Neural-network predictions.

Crystal & Symmetry & Case & Functional & Remark & VBM depth below vacuum [eV] \\
\hline
Sr2Mg(BO3)2 & R-3m & (10-11) surface, from the bulk band edges & ML-r²SCAN & - & 4.38 \\
AlFe(BO$_{3}$)$_{2}$ & R$\bar{3}$ & (10$\bar{1}$4) surface, from the bulk band edges & ML-HSE & - & 8.94 \\
Li2SrSiO4 & Pmn21 & (110) surface, from the bulk band edges & ML-r²SCAN & - & 4.98 \\
NaIrF6 & R-3 & (10-14) surface, from the bulk band edges & ML-r²SCAN & - & 7.67 \\
CdNiF$_{6}$ & R$\bar{3}$ & (0001) surface, from the bulk band edges & ML-HSE & - & 11.53 \\
MgAgAs-type HoPdSb & - & (110) surface, from the bulk band edges & ML-HSE & 4f levels left out & 3.75 \\
GeSe$_{2}$O$_{5}$ & C2/c & (100) surface, from the bulk band edges & ML-r²SCAN+rVV10 & - & 6.36 \\
ZnGaPb$_{2}$F$_{11}$ & P$\bar{1}$ & (10$\bar{1}$) surface, from the bulk band edges & ML-HSE & - & 9.52 \\